Estimates for ideal, clean interfaces

At the ML-estimated r²SCAN+rVV10 level, the Al (001)/WO₃ (1̄01) interface (remark: this method failed a lab check: a work of adhesion's change between two substrates) shows a work of separation of 1.19 J/m².